Learned estimates of DFT results (not simulated directly).

ML-DFT (r2SCAN) predicts that La2ZrSe5 (space group Pnma) has a bandgap (r2SCAN, SOC not included) of 1.10 eV.
ML-DFT (r2SCAN) predicts that MgZn7AsP7S24 (space group C2/m, No. 12) has a bandgap (r2SCAN, SOC not included) of 1.94 eV.
ML-DFT (r2SCAN) gives Cs9Mg4V2P18N39 (space group P-1, No. 2) a bandgap (r2SCAN, SOC not included) of 1.23 eV.
ML-DFT (r2SCAN) gives AlSb2AsO9 (space group I41md, No. 109) a bandgap (r2SCAN, SOC not included) of 1.33 eV.
ML-DFT (r2SCAN) predicts that C12H10Na2N4O10 (space group P21/m, No. 11) has a bandgap (r2SCAN, SOC not included) of 2.20 eV.
ML-DFT (r2SCAN) predicts that Mg5VN5 (space group P4/ncc, No. 130) has a bandgap (r2SCAN, SOC not included) of 1.48 eV.
ML-DFT (r2SCAN) predicts that C2H3CsS3 (space group P21/c, No. 14) has a bandgap (r2SCAN, SOC not included) of 2.56 eV.
ML-DFT (r2SCAN) gives Lu(CO3)Cl (space group Pnma, No. 62) a bandgap (r2SCAN, SOC not included) of 5.45 eV.
ML-DFT (r2SCAN) predicts that TiIrZrAl (space group F-43m, No. 216) has a bandgap (r2SCAN, SOC not included) of 0.42 eV.
ML-DFT (r2SCAN) gives KUSiO5(OH) (space group P21, No. 4) a bandgap (r2SCAN, SOC not included) of 2.47 eV.
ML-DFT (r2SCAN) predicts that Cs3Na6I2Br4Cl3 (space group Immm, No. 71) has a bandgap (r2SCAN, SOC not included) of 4.49 eV.
ML-DFT (r2SCAN) gives Sr3Cd2S6 (space group C2/c) a bandgap (r2SCAN, SOC not included) of 2.27 eV.
ML-DFT (r2SCAN) gives B10H20ClFO3 (space group Cc, No. 9) a bandgap (r2SCAN, SOC not included) of 5.46 eV.
ML-DFT (r2SCAN) gives Li2Nb3Br9 (space group C2/m, No. 12) a bandgap (r2SCAN, SOC not included) of 0.97 eV.
ML-DFT (r2SCAN) gives KCu2ICl2 (space group P21/m, No. 11) a bandgap (r2SCAN, SOC not included) of 2.47 eV.
ML-DFT (r2SCAN) predicts that BaGaSbO5 (space group I-43m, No. 217) has a bandgap (r2SCAN, SOC not included) of 2.49 eV.